Within ML-r2SCAN with HSE06's shift, amorphous B43Si30Na27 oxide (remark: a learned potential made the glass; this method failed a lab check) is found to have an estimated Tauc gap of 6.7 eV.
Within ML-RPBE, the (221) surface of Cu5Ir3 (C2/c) is found to have an adsorption energy of CO by RPBE of -1.9 eV.
Within ML-r²SCAN, NiPd6Zn2 (P42/mnm, #136) is found to have an estimated band gap of 0.0 eV.
Nb4Fe6AlSi (P-3m1, #164) was studied in ML-r²SCAN, where its formation energy equals -0.3 eV per atom.
Within ML-HSE06, N at the Se position (N_Se) in SiSeS (P21/c, #14) (remark: further charges may be stable) is found to have a transition level above valence band (0/-1) of 0.9 eV.
nickel monoaluminide (110) deposited on titanium dioxide (001) (anatase type) was studied in ML-r2SCAN+rVV10 (remark: this method failed a lab check), where its work of separation equals 1.2 J/m².
Co3IrPd4 (R-3m, #166) was studied in ML-r²SCAN, where its plasma frequency equals 5.3 eV.
Within ML-r2SCAN+rVV10, La4O4TeS (Cmmm, #65) is found to have an estimated band gap of 2.3 eV.